compound & space group & case & method & work function [eV] \\
\hline
Sc3ZnN & I41md & (103) surface & ML-DFT (r2SCAN) & 2.94 \\
Cr₂TaTe₆ & P-1 & (101) surface & ML-DFT (PBEsol) & 5.00 \\